* CdMg₂Br₆ (P-31m): ML-r²SCAN+rVV10 hole mass 1.99 m_e
* Sb₅H₅NSe₂ (P-1): ML-r²SCAN+rVV10 hole mass 0.72 m_e
* Br₂MgO₄ (I4₁/a): ML-r2SCAN hole mass 4.5 m_e
* Ag2HgIBr3 (Cm): ML-r²SCAN+rVV10 hole mass 1.30 m_e
* mercurous molybdate (P2₁/c): ML-r²SCAN+rVV10 hole mass 1.01 m_e
* Ba2Sr2MgMoH2N4 (P-1): ML-r2SCAN hole mass 3.5 m_e
* Mo₆La₂S₉ (P-1): ML-r2SCAN hole mass 2.04 m_e
* InPS (Pnma): ML-r2SCAN hole mass 0.86 m_e
* YNaFr₂F₆ (Fm-3m): ML-r2SCAN hole mass 8.7 m_e
* ZrLi₆Rb₄Te₂Br₁₅ (C2/c): ML-r²SCAN+rVV10 hole mass 7.1 m_e
* Al₂CaBaSi₂N₆ (P1): ML-r2SCAN hole mass 1.61 m_e
* LaUO₂CN₂ (Cm): ML-r2SCAN hole mass 15.5 m_e